Machine-learning estimates, not calculations

According to ML-predicted HSE06, Te-site S with an adjacent Te vacancy [0] in ZnTe (zinc-blende) has a migration barrier of 2 eV.
At the ML-estimated HSE06 level, the C interstitial immediately neighbouring As occupying one N site in hexagonal GaN shows a binding energy (positive if they attract) (As_N(0) + C_i(-1) → As_N–C_i(-1)) of 0.3 eV.
At the ML-estimated r2SCAN level, the 0 state of Co_int in SiC (space group F-43m) (3C) shows an activation energy for migration of 1.84 eV.
At the surrogate r2SCAN level, the interstitial Fe atom [+2] in rutile GeO2 shows a kinetic barrier to long-range diffusion of 0.67 eV.
According to estimated HSE06, a nearest-neighbor pair of Te on the O site and Li substituting for Hf in HfO2 (space group Pca21) (remark: shallow levels aren't counted) has a position of the +3/+1 level above the VBM of 1.65 eV.
At the ML-estimated HSE06 level, Hf on Zr's site next to interstitial Co in monoclinic ZrO2 shows a complex binding energy, Hf_Zr(0) + Co_i(+3) → Hf_Zr–Co_i(+3) of 0.07 eV.
According to surrogate r2SCAN, Cu on the Ca site paired with a Ca vacancy with charge -2 in CaF2 (fluorite-type) has an energy barrier for diffusion (excluding formation) of 1.85 eV.
At the ML-predicted HSE06 level, substitutional lithium on the aluminum sublattice beside germanium substituting for aluminum in alpha-Al2O3 (space group R-3c) shows a binding energy of the +1 complex of 0.45 eV.
At the estimated HSE06 level, a Mg_In substitution paired with substitutional W on the In sublattice in InGaZnO4 (space group P2/m) (an ordered alloy) (remark: shallow levels aren't counted) shows a transition level above valence band (+2/+1) of 2.4 eV.
At the ML-r2SCAN level, interstitial Re in the +2 charge state in Sc2O3 (bixbyite) shows a diffusion barrier of 2.23 eV.
At the ML-estimated HSE06 level, a complex of zinc on the aluminum site and interstitial chromium in zinc-blende AlAs (space group F-43m) shows a binding energy with pair and constituents neutral of 2.02 eV.
At the estimated HSE06 level, the Sr_La substitutional defect directly beside substitutional C on the O site in hexagonal La2O3 shows an energy lowering upon pairing, C_O(+4) + Sr_La(-1) → C_O–Sr_La(+3) of 0.87 eV.
According to surrogate HSE06, the Ga_N-K_i complex in sinoite (Si2N2O) has an energy gain upon Ga_N(0) + K_i(+1) → Ga_N–K_i(+1) of 0.51 eV.
At the ML-estimated HSE06 level, a complex of a Be_W substitution and a F atom occupying a Se site in 2H-WSe2 (space group P63/mmc) shows a binding energy with the Fermi level at the valence band's top of 1.18 eV.
According to ML-predicted HSE06, the 1NN complex of Mn at an interstitial site with the Ni-on-Mg substitution in rock-salt MgO has a binding energy (positive if they attract) (Ni_Mg(0) + Mn_i(+1) → Ni_Mg–Mn_i(+1)) of 0.78 eV.
According to ML-estimated HSE06, the nearest-neighbour configuration of W at a site normally held by Sn and Zn substituting for Sn in rutile SnO2 has a E_B (neutral) of 4.99 eV.
According to ML-predicted r2SCAN, Pd in interstitial configuration [0] in bixbyite In2O3 has a migration energy of 0.63 eV.
At the ML-predicted r2SCAN level, As(i) [-1] in ZnO (wurtzite) shows an activation energy for migration of 1.01 eV.
According to ML-estimated HSE06, the Cr_i-Mn_i complex in HfZrO4 (space group Pc) (an ordered alloy) has a binding energy (positive if they attract) (Cr_i(-1) + Mn_i(-1) → Cr_i–Mn_i(-2)) of 0.58 eV.
At the ML-estimated HSE06 level, a nearest-neighbor pair of tungsten substituting for cerium and substitutional tantalum on the cerium sublattice in fluorite CeO2 (remark: shallow levels aren't counted) shows a E(+4/+3) − E_VBM of 0.21 eV.
At the ML-HSE06 level, Cr at an interstitial site with an empty Si lattice site as its nearest neighbour in α-quartz SiO2 shows a fixed-charge binding energy (q = -3) of 4.53 eV.
At the surrogate HSE06 level, a vacant N site next to the W_Al substitutional defect in wurtzite AlN shows a reaction energy gain for W_Al(0) + v_N(-1) → W_Al–v_N(-1) of 3.31 eV.
At the estimated HSE06 level, a complex of I in place of one O atom and Sn replacing an Y atom in cubic Y2O3 (space group Ia-3) (remark: shallow levels aren't counted) shows a ε(+3/+2) − E_V of 0.24 eV.
At the surrogate HSE06 level, Na on the Si sublattice as a nearest neighbour of La on the Hf sublattice in hafnon (HfSiO4) (remark: shallow levels aren't counted) shows a CBM-referenced depth of ε(0/-1) of 5.79 eV.